ordered FeAs0.5P1.5 (Pm, No. 6), (1 1 0)-oriented surface
functional: ML-RPBE
CO adsorption energy using the revised PBE functional of Hammer, Hansen and Nørskov: -1.33 eV

C12H10Cl2N2O2 (P-1, No. 2)
functional: ML-r²SCAN+rVV10
modulus of elasticity in shear: 6.2 GPa

ZnV3O8 (Cmcm, No. 63)
functional: ML-r²SCAN+U
electron effective mass m*: 6.0 m₀

GaAsSb (43.75% Sb)/Al0.5625Ga0.4375As0.6875P0.3125, coherently strained to (001)-oriented GaAs0.5P0.5
functional: ML-HSE06 + spin-orbit coupling
remark: this method failed a lab check
valence-band offset (GaAs0.5625Sb0.4375 minus Al0.5625Ga0.4375As0.6875P0.3125): 1.16 eV

LiLaF4 (Amm2, No. 38)
functional: ML-r2SCAN meta-GGA
high-frequency dielectric constant ε_∞: 2.41

KLi2PaS4 (P2/m, No. 10)
functional: ML-r2SCAN meta-GGA
electron effective mass m*: 9.2 m₀

amorphous Co0.54P0.3Nb0.16 alloy
functional: ML-r2SCAN meta-GGA
remark: a learned potential made the glass; the modulus is about 15% above a fully relaxed glass's
elastic modulus (E): 183 GPa

KBr(110) [Fm-3m]/CdSe(10-10) [P6_3mc] heterojunction
functional: ML-r²SCAN+rVV10 with HSE06 band edges
valence-band offset (KBr minus CdSe): -1.67 eV

AlZn on amorphous HfSiO4
functional: ML-r2SCAN meta-GGA
remark: a learned potential made the glass; this method failed a lab check
effective gate work function φ_m,eff: 3.96 eV

Fe2Al2Se5 (P-3m1, No. 164)
functional: ML-HSE06 hybrid DFT
high-frequency dielectric constant ε_∞: 6.58

LaNi5Ga7 (Imm2, No. 44), (0 0 1)-oriented surface
functional: an ML model of the study of adsorption in HSE06+D4 (starting from r²SCAN's structures)
E_ads of COOH (HSE06+D4): -1.75 eV

amorphous Zr0.66Si0.29Ni0.05 alloy
functional: ML-r2SCAN meta-GGA
remark: a learned potential made the glass; the modulus is about 15% above a fully relaxed glass's
elastic modulus (E): 118 GPa